These calculated values have been blurred a little, so none is exact.

The approximate r2SCAN functional places the rigid work of separation for crystalline AlV on amorphous HfO2 with 4.5 O/nm² between them (remark: a learned potential made the glass) at about 3.1 J/m2.
The approximate r2SCAN prediction for the E_bind of the vacancy-impurity complex (attractive if > 0) of Ga migration by the vacancy mechanism in Ru (P63/mmc, hcp, on Ru's site, paired with a vacancy of Ru) is 0.48 eV.
For Li on Be's site next to interstitial H in wurtzite BeO (P63mc), we find the approximate PBE0 association energy (isolated defects minus complex) for Li_Be′ + H_i′ → (Li_Be-H_i)′′ to be -0.82 eV.
Entry for NiSb2(010) [Pnnm] on top of SrMoO4(001) [I41/a] (remark: this method failed a lab check: a barrier's change between two metals on one substrate): approximate r2SCAN+rVV10 with HSE06 band edges hole barrier height = 3.5 eV.
We consider the InxGa1−xAs (x = 0.25)/In0.5Al0.1875Ga0.3125P heterojunction (substrate: GaAs(001)), for which the approximate HSE06 + spin-orbit coupling ΔEv (In0.25Ga0.75As relative to In0.5Al0.1875Ga0.3125P) is 0.50 eV.
For the association energy (isolated defects minus complex) for neutral pair from neutral constituents for Y incorporated on the Ca sublattice next to Na incorporated on the Ca sublattice in alpha-CaF2, the approximate HSE06 value is about 8.01 eV.
The table lists the approximate r2SCAN+rVV10 with HSE06 band edges ΔEv (MoSe2 relative to ZrNBr) for monolayer ZrNBr stacked on monolayer MoSe2 (remark: this method failed a lab check: barrier for holes) as about 1.52 eV.
The table lists the approximate HSE06 + spin-orbit coupling ΔEv (Si0.4375Ge0.5625 relative to Si0.9375Ge0.0625) for the Si1−xGex (x = 0.5625)/Si1−xGex (x = 0.0625) heterojunction (substrate: Si0.75Ge0.25(001)) as 0.27 eV.
Approximate r2SCAN puts the impurity segregation energy (interface minus bulk In0.5Ga0.5As) for Mg substituting for Al, Ga or In at the In0.5Al0.5As/In0.5Ga0.5As(001) interface (0.72×10¹⁴ per cm²) at 0.03 eV.
If approximate HSE06 is used for C on O's site next to Si on Hf's site in HfZrO4 (Pc, an ordered alloy), the resulting (+4/+2) transition level above the valence band is about 3.6 eV.
